Estimates for ideal, clean interfaces

## ThCl4(101) (I4_1/amd) covered by TiN(100) (Fm-3m)
ML-r²SCAN+rVV10 results
remark: this method failed a lab check: work of separation
work of separation: 0.5 J/m²

## Fd-3m LaNi2(110) on P-6m2 MoP(10-11)
ML-r²SCAN+rVV10 results
work of separation: 3.2 J/m²

## ZrS3(001) (P2_1/m) covered by PrAlO3(11-20) (R-3c)
ML-r²SCAN+rVV10 results
work of separation: 0.5 J/m²

## Al3Sc(111) coating on MoC(10−11)
ML-r²SCAN+rVV10 results
remark: this method has passed no lab check, and failed one on pairs that react
work of separation: 3.3 J/m²